Values estimated by a neural network for known or invented materials (not calculations).

Mn2Sc2Ca4O13 (Cm) was studied in ML-r²SCAN, where its lead of parallel spins over the best other order equals 3 meV per magnetic atom.
C4H6O2S2 (P-1) was studied in ML-r2SCAN+rVV10, where its electron density of states mass equals 4.8 m_e.
Within ML-r²SCAN, Ca3Y3B6Pb3C4 (P-3c1) is found to have a unscreened plasma energy of free electrons of 3.11 eV.
Within ML-r2SCAN+rVV10, MgRb2Cs2As2 (R-3m) is found to have a vibrational free energy (100 K) of 4.2 meV/atom.
Within ML-r2SCAN+rVV10, R-3m PtCoO2(01-12) on P-3m1 MgI2(0001) is found to have a shortest distance across of 3.21 Å.
Within ML-r²SCAN, GaCu4Ni4 (I4/mmm) is found to have a resistivity times mean free path along worst axis of 10.6 ×10⁻¹⁶ Ω m².
Within ML-r2SCAN+rVV10, Sr2GeP2 (P21/c) is found to have a predicted least direct gap slope with log volume of 0.41 eV.
WBa3N4 (C2/c) was studied in ML-r²SCAN, where its predicted least direct gap with spin-orbit coupling equals 2.29 eV.
Within ML-HSE, a N-on-Ge substitution (NGe) in LiGeBO4 (I-4) (remark: further charges may be stable) is found to have a transition level below conduction band (0/-1) of 2.80 eV.
Ba8Ca8Pd7Pt (P21/c) was studied in ML-r²SCAN, where its least unscreened plasma energy over polarisations equals 1.56 eV.
Within ML-r²SCAN, In2NbBa2 (C2/m) is found to have a transverse sound speed of 1.52 km/s.
ZnFeVMo3O14 (P-1) was studied in ML-r2SCAN+U, where its elastic constant (C13) equals 33 GPa.
Within ML-r2SCAN+rVV10 shifted to the HSE06 gap, C12H16FeN2Se8 (P-1) is found to have a birefringence at 589 nm of 0.88.
Within ML-r²SCAN, C7H14BiRuO2S2 (P2_1) is found to have a r2SCAN gap without the coupling of 1.68 eV.
Within ML-r²SCAN, Pd9NbGe2 (P4/mmm) is found to have an interband ε2 (0.75 eV) of 41.9.
Within ML-r²SCAN, amorphous Ti53Zr18Ta15Si14 (at.%) (remark: a learned potential made the glass) is found to have a mean coordination of 12.2.
Within ML-r2SCAN+rVV10, a film of fcc Cu(111) on trigonal HfS2(0001) is found to have an interface dipole of -0.22 eV.
A Zr-on-Tm substitution (ZrTm) in AgTmSe2 (P2_12_12_1) was studied in ML-DD-RSH-CAM (remark: further charges may be stable; 4f levels left out), where its transition level below conduction band (0/-1) equals 0.19 eV.
Within ML-r²SCAN, RuAu2Sn (P4mm) is found to have a cohesive energy with spin-orbit coupling of 4.04 eV/atom.
Ga2AuTaLa (P4/nmm) was studied in ML-r²SCAN, where its interband ε2 (1.25 eV) equals 28.2.
Ni12Al3TiMgHf (P4/mmm) was studied in ML-r²SCAN, where its Young's modulus equals 231 GPa.
Within ML-r2SCAN+rVV10, C14H9O10S2Yb (P-1) is found to have a volume of 10.6 Å³/atom.
Within ML-r²SCAN, VSc5N6 (C2/m) is found to have a largest atomic moment of 1.36 μB.
Within ML-r²SCAN, Lu6BaGe7O24 (P2_1/m) is found to have a transverse sound speed of 2.69 km/s.
Within ML-r2SCAN+rVV10, ScCr2GeS6 (R3) (at 300 K) is found to have a frequency below which heat is carried (90%) of 147 cm-1.
NpZn2Si2 (I4/mmm) was studied in ML-r²SCAN, where its unscreened plasma energy of free electrons equals 3.77 eV.
Within ML-GGA-PBEsol, Ga5WSc3 (R-3m) is found to have a volume of 17.3 Å³/atom.
Within ML-r²SCAN, Fe6MnZr (P4/mmm) is found to have a spin polarisation of current of 30 %.
Au2Pt5Zr (Pbam) was studied in ML-r²SCAN, where its highest plasma frequency equals 3.80 eV.
CoNiON (P4/nmm) was studied in ML-r²SCAN, where its magnon bandwidth equals 304 meV.
a film of face-centered cubic Pt(111) on hexagonal WB2(10-12) was studied in ML-r2SCAN+rVV10, where its contact potential equals 1.05 eV.
Within ML-r2SCAN shifted to the HSE06 gap + spin-orbit coupling, Bi4As2S3 (P-3m1) is found to have a birefringence at 589 nm of 0.49.